Approximate values from a learned model (not calculations).

Formula & Symmetry & Case & Method & Result \\
\hline
Zr5Bi4Mo5O26 & I-4 & - & ML-DFT (r2SCAN) & predicted band gap 0.55 eV \\
monoclinic Ga$_2$O$_3$(100)/rhombohedral LaAlO$_3$(11$\bar{2}$0) heterointerface & - & - & ML-r2SCAN+rVV10 with HSE06 band edges & valence offset (film less substrate) 0.06 eV \\
BaCuIr2 & Cmc21 & - & ML-DFT (r2SCAN) & energy of formation -0.18 eV per atom \\
AgInCr4Se8 & I4/m & neutral Cr vacancy, Cr-rich & ML-DFT (r2SCAN) & defect formation energy 3.61 eV \\